According to ML-r2SCAN shifted to the HSE06 gap, Y5Mo2S12 in C2/m has a refractive index at long wavelengths of 3.07.
At the ML-r2SCAN+rVV10 level, Ca3La5Se8 in R-3m shows an interband ε2 (1 eV) of 2.79.
According to ML-r²SCAN, Ca2Sn in Fm-3m has a Debye temperature of 270 K.
At the ML-r2SCAN+rVV10 level, ZrSnSiO6 in P21/c shows a hole mass (along c) of 3.6 m_e.